Surrogate-model predictions

surrogate HSE06 run on wurtzite BeO, Ga_O substitutional defect adjacent to one Ge atom in place of a host Be atom finished: charge-conserving binding energy for Ga_O(-1) + Ge_Be(0) → Ga_O–Ge_Be(-1) = 2.86 eV
ML-predicted HSE06 run on InGaZnO4 (P2/m), Ti substituting for Zn paired with a single Sn atom replacing Ga at nearest-neighbour distance, an ordered alloy finished: binding energy of the neutral pair = -0.6 eV
ML-HSE06 run on monoclinic ZrO2 (P21/c), nearest-neighbor pair of Si in place of one Zr atom and substitutional Al on the Zr sublattice finished: binding energy for Al_Zr(+1) + Si_Zr(+1) → Al_Zr–Si_Zr(+2) = 0.7 eV
ML-predicted HSE06 run on 4H-SiC, As_Si-S_C complex finished: defect-pair binding energy for As_Si(+1) + S_C(0) → As_Si–S_C(+1) = 1.05 eV
surrogate HSE06 run on wurtzite GaN, single I atom replacing N in the first coordination shell of W on the Ga sublattice finished: binding energy (positive if they attract) (between neutral defects) = 1.01 eV
ML-HSE06 run on polar orthorhombic HfO2, complex of lithium on the hafnium site and a strontium atom occupying a hafnium site finished: binding energy with pair and constituents neutral = 1.7 eV
ML-predicted HSE06 run on wurtzite AlN (P63mc), S at a site normally held by N immediately neighbouring Sn substituting for Al finished: binding energy (positive if they attract) (Fermi level at the conduction band's bottom) = 1 eV
ML-estimated HSE06 run on α-Ge, extra K atom between lattice sites immediately neighbouring Se occupying one Ge site finished: binding energy (positive if they attract) (between neutral defects) = 0.23 eV
ML-predicted HSE06 run on α-Al2O3, C on Al's site next to Nb on Al's site finished: association energy for C_Al(-1) + Nb_Al(+1) → C_Al–Nb_Al(0) = 2.21 eV
estimated HSE06 run on hexagonal BN, Nb on B's site next to interstitial Na finished: energy released by the reaction Nb_B(+2) + Na_i(+1) → Nb_B–Na_i(+3) = -0.92 eV
surrogate HSE06 run on bixbyite In2O3, Zr on In's site next to interstitial Cr finished: binding energy (positive if they attract) (Zr_In(+1) + Cr_i(0) → Zr_In–Cr_i(+1)) = 0.13 eV
surrogate HSE06 run on β-Ga2O3, C_O substitution beside boron substituting for gallium finished: binding energy of the neutral pair = 0.41 eV